Within ML-r2SCAN+rVV10, gold monosulfide [#12] is found to have a crystal density of 9.00 g/cc.
NaRe2O2F6 [#12] was studied in ML-DFT (r2SCAN), where its crystal density equals 6.14 g/cc.
Within ML-DFT (r2SCAN), Y5Pt4Ga [P4/mmm] is found to have a crystal density of 10.0 g/cc.
Mn3WSe6 [#148] was studied in ML-r2SCANh, where its crystal density equals 6.39 g/cc.
BaIrHfO6 [#149] was studied in ML-DFT (r2SCAN), where its crystal density equals 7.01 g/cc.
Within ML-DFT (r2SCAN), Y3Cu3Si9NiPt [I-4m2] is found to have a crystal density of 5.83 g/cc.
Within ML-DFT (r2SCAN), TlPbIO6 [#182] is found to have a crystal density of 7.32 g/cc.
YNbFe4CoSb13 [#156] was studied in ML-DFT (r2SCAN), where its crystal density equals 7.70 g/cc.